Estimates only: a machine-learned model predicted what each named method would give, and no value below is a calculation or measurement. Some random noise has been added.

When Sn-terminated Zr₂SnC(0001) coated with Fe(110), with N impurities at 7.3e14 cm⁻² at the boundary (remark: not checked against measurements) is treated with surrogate r²SCAN, the film-substrate work of separation (including relaxation, with the impurity remaining on the surface where it is more stable) is 1.1 J m-2.
For a layer of Ir(001) on a substrate of Ta₂O₅(110) with 4.1e14 Cl atoms per square centimetre sandwiched between them (remark: this method failed a lab check: a work of adhesion's change between two substrates), the interfacial work of separation (both surfaces relaxed, impurity retained by the one that binds it more strongly) expected from surrogate r2SCAN+rVV10 is about 0.7 J m-2.
As for Cu(001) on TaN-terminated Ta₂N(1̄21̄1) with 13.7 atoms/nm² of N where the two meet (remark: not checked against measurements), the relaxed adhesion energy (work per area to split the interface, minimized over which surface keeps the impurity) with surrogate r²SCAN comes out at 0.8 J m-2.
Here the interfacial work of separation (both surfaces relaxed, impurity retained by the one that binds it more strongly) for AlN(112̄0) covered first with 8.4 atoms of N per square nanometre and then with Sb(0001) (remark: not checked against measurements) is given by surrogate r²SCAN as 0.13 J m-2.
Surrogate r2SCAN+rVV10 puts the work of separation after relaxation for a film of Ir(111) on Al-terminated Ti₃AlC₂(0001) with 1.1e15 atoms/cm² of Mn at the interface (remark: this method has passed no lab check, and failed one on pairs that react) at 4.43 J m-2.
For reference, the surrogate r²SCAN work of separation (relaxed separated slabs minus the joined interface, per unit area, with the impurity on its preferred side) for the Ni(001)/TiO2-terminated SrTiO₃(001) interface after the addition of 9.2 F atoms per square nanometre (remark: not checked against measurements) is 0.89 J m-2.
For an overlayer of Rh(111) on α-cristobalite-structured SiO₂(111) with Cr at 0.59 monolayer coverage at the buried interface (remark: this method failed a lab check: a work of adhesion's change between two substrates), surrogate r2SCAN+rVV10 gives the film-substrate work of separation (including relaxation, with the impurity remaining on the surface where it is more stable) as 1.8 J m-2.
The surrogate r2SCAN+rVV10 interfacial work of separation (both surfaces relaxed, impurity retained by the one that binds it more strongly) for the Ir(111)/MoB₂(101̄4) stack with 11.4 atoms of Al per square nanometre between the layers (remark: this method has passed no lab check, and failed one on pairs that react) is about 3.5 J m-2.
Surrogate r2SCAN+rVV10 | Cu(111) deposited over a sheet density of 3.3e14 Zr atoms per cm² on Ti-terminated Ti₅Si₃(101̄1) (remark: this method has passed no lab check, and failed one on pairs that react) | relaxed work of separation | about 3.48 J m-2
[surrogate r2SCAN+rVV10] The relaxed work of separation for Nb(110) on Nb₂O₅(111) with O at 1/3 monolayer coverage where the two meet (remark: this method failed a lab check: a work of adhesion's change between two substrates) is 1.75 J m-2.
The surrogate r²SCAN functional places the work of separation after relaxation for Au(111) on CoSi(110) with Ti at 0.18 monolayer coverage trapped beneath the film (remark: not checked against measurements) at about 2.07 J m-2.
In this work, the relaxed work of adhesion for Zr-terminated ZrB₂(0001) covered first with 1.6 atoms/nm² of C and then with Al(111) (remark: this method has passed no lab check, and failed one on pairs that react) at the surrogate r2SCAN+rVV10 level is about 3.62 J m-2.
For Pd(111) in contact with MgAl₂O₄(001) across an interface containing 1/4 ML of N (remark: not checked against measurements), the work of separation (relaxed, with the impurity staying on whichever surface gives the lower energy) at the surrogate r²SCAN level of theory is about 0.37 J m-2.
For the interface between Rh(111) and OsO₂(101) containing a sheet density of 1.1e15 N atoms per cm² (remark: this method has passed no lab check, and failed one on pairs that react), surrogate r2SCAN+rVV10 gives the work of separation after relaxation as 1.0 J m-2.
Estimated relaxed separation work for the Be(0001)/B-terminated TaB₂(0001) junction incorporating a sheet density of 6.9e14 B atoms per cm² (remark: not checked against measurements) (surrogate r²SCAN): about 1.6 J m-2.
In the case of In(101) in contact with Mo₂C(111) across an interface containing Mn at an areal density of 6.1 nm^-2 (remark: not checked against measurements), the work of separation (relaxed, with the impurity staying on whichever surface gives the lower energy) from surrogate r²SCAN is 2.7 J m-2.
